These calculated values have been blurred a little, so none is exact

crystal, symmetry, system, functional, binding energy of the neutral pair [eV]
monoclinic HfO2, P21/c, substitutional In on the Hf site paired with a single Cu interstitial at nearest-neighbour distance, approximate HSE06, 4.92